1. Si3Ta7 (No. 129): ML-DFT-r2SCAN formation enthalpy -0.49 eV per atom
2. F-43m ZnTe(100)/P6_3/mmc MoTe2(0001) heterojunction: ML-r2SCAN+rVV10 with HSE06 band edges valence-band edge of the film above that of the substrate 0.59 eV
3. AuCoZr2 (No. 38): ML-DFT-r2SCAN predicted bandgap 0.00 eV
4. CdAl2S4 (I-4), O on S's site, in the growth that favours it most: ML-r2SCAN with HSE06 band edges (remark: further charges may be stable) formation energy (EF = Eg/2) 1.15 eV
5. Co5Fe2Ge5 (No. 12), (3 1 1) face: ML-RPBE CO adsorption energy (RPBE) -1.71 eV
6. LaPd6Si3 (P4/mmm), (100) surface: an ML model of the study of adsorption in HSE06+D4 (starting from r2SCAN's structures) energy of adsorption of hydrogen from D4-corrected HSE06 -0.64 eV
7. Ag7BiSe22V (No. 149): ML-DFT-HSE06 predicted bandgap 0.00 eV
8. amorphous Ga2O3-doped GeO2 (13.6 mol% Ga2O3): ML-r2SCAN+rVV10 (remark: a learned potential made the glass) ΔE_form -1.75 eV per atom
9. a-WO3-Nb2O5 (29 mol% Nb2O5, balance WO3): ML-DFT-r2SCAN (remark: a learned potential made the glass) static dielectric constant 14.7
10. Al2Cd3F12 (No. 230), (2 1 1) face, from the bulk band edges: ML-DFT-HSE06 valence band maximum below the vacuum level 11.02 eV
11. H24RuC18SN21O13 (No. 2): ML-DFT-HSE06 predicted bandgap 2.81 eV
12. Na3AsSe4 (I-43m), (100) surface, from the bulk band edges: ML-DFT-r2SCAN valence band maximum below the vacuum level 5.78 eV
13. P42/mnm TaO2(110) on Pna21 CdP2(100): ML-r2SCAN+rVV10 with HSE06 band edges (remark: this method failed a lab check) n-type SBH 0.95 eV
14. a-BaO-ZnO-GeO2 (35 mol% ZnO and 15 mol% GeO2, balance BaO): ML-r2SCAN+rVV10 (remark: a learned potential made the glass) ΔE_form -2.35 eV per atom
15. Al0.3125Ga0.6875P/Al0.25Ga0.75As on AlP(110): ML-HSE06 with spin–orbit coupling (remark: this method failed a lab check) valence-band edge of the first layer above that of the second layer -0.78 eV
16. ZrNb3N4 (Pm-3m), (100) surface: an ML model of the study of adsorption in HSE06+D4 (starting from r2SCAN's structures) energy of adsorption of hydrogen from D4-corrected HSE06 -0.43 eV